Estimates, from a fitted model

The ML-estimated Young's modulus of AsMg is 83 GPa.